Surrogate-model predictions (not first-principles results):

At the ML-r2SCAN+rVV10 level, KMoF<sub>7</sub> (space group R3, #146) shows a B<sub>0</sub> of 19 GPa.